Machine-learning estimates

According to ML-r2SCAN+rVV10, C6H14N2O9 in C2/c, no. 15 has a CBM effective mass of 8 m0.

According to ML-r2SCAN+rVV10, SiH21C22O2F9 in P-42m has a CBM effective mass of 5 m0.

According to ML-r2SCAN+U+rVV10, Fe6Pu2Cs3Br25 in C2/m, no. 12 has a CBM effective mass of 19 m0.

At the ML-r2SCAN+rVV10 level, C4H8Cl4O2Te in Cmcm, no. 63 shows a CBM effective mass of 1.8 m0.

At the ML-r2SCAN+rVV10 level, Mg25Cs2H52 in C2/m, no. 12 shows a CBM effective mass of 0.8 m0.

According to ML-HSE06 with spin-orbit coupling where it matters, over all directions, Bi3AsO7 in C222_1, no. 20 has a CBM effective mass of 0.5 m0.

According to ML-r2SCAN+rVV10, Ag2Nd3NaSe2Br8 in P1, no. 1 has a CBM effective mass of 1.2 m0.

At the ML-r2SCAN level, NbTaLi2O4 in Pmma, no. 51 shows a CBM effective mass of 1.6 m0.